Within ML-DFT-r2SCAN, Ge$_{2}$NY$_{2}$Zr$_{2}$ (I4/mmm, tetragonal) is found to have a volume of 20.3 Å³ per atom.
HfMg2CuSeS3 (P1) was studied in ML-HSEsol, where its volume equals 19.0 Å³ per atom.